## BaAl2O(BO3)2 (#155), Sm incorporated on the Ba sublattice, under the most favorable growth conditions for the defect
ML-r2SCAN with HSE06 band edges results
remark: further charges may be stable
ΔE_f(q = +1) with the Fermi energy at the VBM: -2.25 eV